ML estimates for real and hypothetical materials (not calculations):

compound; symmetry; method; remark; result
C20H15ClF2O; P-1; ML-r2SCAN+rVV10; -; E_f -0.16 eV/atom
NaF; F-43m; ML-DFT (r2SCAN); -; high-frequency dielectric constant ε_∞ (r2SCAN) 1.86
RbKBa5Nb8O26; P4/mmm; ML-DFT (r2SCAN); -; rigidity modulus 44.8 GPa
F in Ti at 800 K; -; ML-DFT (r2SCAN); -; free energy of grain boundary segregation -0.15 eV
PdBr2; C2/c; ML-r2SCAN+rVV10; -; m_h* 2.00 m0
La2ZnAg3Al4; P3m1; ML-DFT (r2SCAN); -; estimated band gap 0.00 eV
Li2HfTe3(3 1 0); Pm-3n; ML-DFT (r2SCAN); -; IP 5.11 eV
Na4Ca5Pt2Rh4SeS16; P2_1/m; ML-DFT (r2SCAN); -; electron band mass 0.76 m0
Hf5Zn3Pd3Rh5Au4; Cm; ML-DFT (r2SCAN); -; estimated band gap 0.00 eV
ThTe2Br2 in bilayer form; -; ML-r2SCAN+rVV10; this method failed a lab check; work of separation W_sep 0.229 J/m²
Sr3GaTe3P3N6; P4/nmm; ML-QSGW; -; estimated band gap 2.57 eV
NbAl3 on GaP(001); -; ML-r2SCAN with HSE06 band edges; this method failed a lab check; E_c − E_F at the interface 1.00 eV
CaZn2Sb2(1 0 0); Pnma; ML-r2SCAN+rVV10; -; IP 3.62 eV
BiMgO(SbO4); P-1; ML-DFT (r2SCAN); -; m_h* 2.68 m0
amorphous La53Al47 oxide; -; ML-DFT (r2SCAN); a learned potential made the glass; static dielectric constant 17.7
Sc3Mg2; Fd-3m; ML-DFT (r2SCAN); -; electrical resistivity at 300 K 87 μΩ cm